Estimated by a model fitted to DFT

Q: What does ML-estimated HSE06 give for C hopping between interstitial positions in zircon-type ZrSiO4 (space group I41/amd) (q=-2)?
A: The migration barrier is 1.31 eV.

Q: What does ML-estimated HSE06 give for W migration by the vacancy mechanism in Y2O3 (space group Ia-3) (bixbyite, on Y's site, paired with a vacancy of Y, charge 0)?
A: The migration barrier is 3.41 eV.

Task: estimate the estimated HSE06 result for the Be–Na complex (Be_i–Na_i) in ordered Hf0.5Zr0.5O2 (space group Pc) (ordered mixed crystal).
Answer: pair binding energy (positive = bound) for Fermi energy at mid-gap -0.15 eV

Task: estimate the ML-HSE06 result for the Mo–Si complex (Mo_Ga–Si_Ga) in gallium(III) nitride (GaN).
Answer: pair binding energy (positive = bound) for (Mo_Ga-Si_Ga)^{+} formed from Mo_Ga^{0} + Si_Ga^{+} 0.13 eV

Task: estimate the estimated HSE06 result for the Bi–Zn complex (Bi_Ge–Zn_Ge) in germanium (Ge).
Answer: pair binding energy (positive = bound) for neutral pair from neutral constituents 1.55 eV

Task: estimate the ML-HSE06 result for the In–Mg complex (In_Si–Mg_Si) in elemental silicon (Si).
Answer: pair binding energy (positive = bound) for Fermi energy at mid-gap 1.05 eV

Task: estimate the ML-r2SCAN result for Sn migration by the interstitial mechanism in In2O3 (space group Ia-3) (bixbyite, charge +2).
Answer: migration barrier 1.36 eV

Q: What does ML-HSE06 give for the As–Ti complex (As_Si–Ti_C) in 4H-carborundum?
A: The pair binding energy (positive = bound) for (As_Si-Ti_C)^{2+} formed from As_Si^{+} + Ti_C^{+} is 0.24 eV.

Q: What does ML-HSE06 give for the complex formed by a Ca substitutional on B and a Zn substitutional on B in h-BN (space group P6₃/mmc)?
A: The pair binding energy (positive = bound) for neutral pair from neutral constituents is 1.53 eV.

Task: estimate the ML-estimated HSE06 result for a complex of Na substituting for Zn and vanadium at an interstitial site in zinc blende ZnS (remark: shallow levels aren't counted).
Answer: trap level Et − Ev (+/0) 1.85 eV

Q: What does ML-estimated HSE06 give for the C–C complex (C_P–C_P) in gallium(III) phosphide (GaP) (remark: shallow levels aren't counted)?
A: The trap level Et − Ev (+/2−) is 0.45 eV.

Task: estimate the estimated HSE06 result for the Be–Cu complex (Be_La–Cu_La) in hexagonal lanthanum(III) oxide (space group P-3m1).
Answer: pair binding energy (positive = bound) for Fermi energy at mid-gap 0.19 eV

Task: estimate the surrogate HSE06 result for W migration by the interstitial mechanism in SrTiO3 (space group I4/mcm) (tetragonal, charge +3).
Answer: migration barrier 2.24 eV

Task: estimate the ML-estimated HSE06 result for the As–Cl complex (As_O–Cl_i) in monoclinic gallia (remark: shallow levels aren't counted).
Answer: trap depth Ec − Et (0/−) 0.75 eV

Task: estimate the ML-HSE06 result for Bi on C's site next to interstitial Co in C (space group Fd-3m) (remark: shallow levels aren't counted).
Answer: trap level Et − Ev (+/0) 2.29 eV

Q: What does ML-predicted HSE06 give for the Ag–Ga complex (Ag_Zr–Ga_Zr) in monoclinic zirconium oxide (space group P21/c) (remark: shallow levels aren't counted)?
A: The trap depth Ec − Et (−/2−) is 3.95 eV.

Q: What does estimated HSE06 give for the Zr–Fe complex (Zr_Hf–Fe_i) in monoclinic hafnium dioxide (remark: shallow levels aren't counted)?
A: The trap level Et − Ev (4+/3+) is 0.79 eV.

Q: What does ML-predicted r2SCAN give for Au migration by the interstitial mechanism in LiTaO3 (space group R3c) (rhombohedral, charge +1)?
A: The migration barrier is 1.21 eV.

Task: estimate the ML-HSE06 result for the Na–H complex (Na_Ga–H_i) in gallium(III) arsenide (GaAs).
Answer: pair binding energy (positive = bound) for Fermi energy at mid-gap 1.3 eV

Task: estimate the ML-HSE06 result for the Be–Sn complex (Be_Si–Sn_Si) in β-trisilicon tetranitride.
Answer: pair binding energy (positive = bound) for Fermi energy at mid-gap 0.13 eV

Q: What does ML-predicted HSE06 give for C on Ge's site next to C on Ge's site in rutile GeO2 (space group P42/mnm) (remark: shallow levels aren't counted)?
A: The trap level Et − Ev (2+/+) is 0.19 eV.

Task: estimate the ML-predicted HSE06 result for the Fe–Fe complex (Fe_Al–Fe_Al) in aluminium nitride (AlN).
Answer: pair binding energy (positive = bound) for Fermi energy at the valence band edge -0.29 eV

Q: What does estimated HSE06 give for the Hf–Li complex (Hf_Si–Li_Si) in alpha-quartz silicon dioxide?
A: The pair binding energy (positive = bound) for (Hf_Si-Li_Si)^{3-} formed from Hf_Si^{0} + Li_Si^{3-} is 0.42 eV.

Task: estimate the estimated HSE06 result for the S–Ta complex (S_O–Ta_Si) in sinoite (disilicon dinitride oxide) (remark: shallow levels aren't counted).
Answer: trap level Et − Ev (−/3−) 6.46 eV

Task: estimate the surrogate r2SCAN result for La migration by the interstitial mechanism in BAs (space group F-43m) (zinc-blende, charge +3).
Answer: migration barrier 2.35 eV

Q: What does ML-predicted HSE06 give for the As–O complex (As_O–O_Al) in corundum (aluminium oxide)?
A: The pair binding energy (positive = bound) for (As_O-O_Al)^{3+} formed from As_O^{2+} + O_Al^{+} is 2.95 eV.

Task: estimate the ML-estimated r2SCAN result for Ga hopping between interstitial positions in wurtzite beryllia (space group P63mc) (q=0).
Answer: migration barrier 1.04 eV

Task: estimate the estimated r2SCAN result for diffusion of Sn-site Y via Sn vacancies in rutile stannic oxide (space group P42/mnm) (q=-5).
Answer: migration barrier 2.61 eV

Q: What does ML-HSE06 give for the Al–F complex (Al_Ga–F_As) in CuAu-I ordered In0.5Ga0.5As (space group P-4m2) (ordered mixed crystal)?
A: The pair binding energy (positive = bound) for Fermi energy at the conduction band edge is 0.53 eV.

Task: estimate the ML-HSE06 result for the Li–N complex (Li_Ti–N_O) in anatase titania (space group I41/amd) (remark: shallow levels aren't counted).
Answer: trap level Et − Ev (2+/4−) 2.65 eV

Q: What does ML-HSE06 give for Mg on Ga's site next to Nb on Ga's site in InGaZnO4 (space group P2/m) (an ordered alloy)?
A: The pair binding energy (positive = bound) for (Mg_Ga-Nb_Ga)^{+} formed from Mg_Ga^{-} + Nb_Ga^{2+} is 0.88 eV.

Q: What does ML-predicted HSE06 give for the P–F complex (P_Hf–F_i) in hafnium orthosilicate (HfSiO4) (space group I41/amd)?
A: The pair binding energy (positive = bound) for (P_Hf-F_i)^{0} formed from P_Hf^{+} + F_i^{-} is 1.16 eV.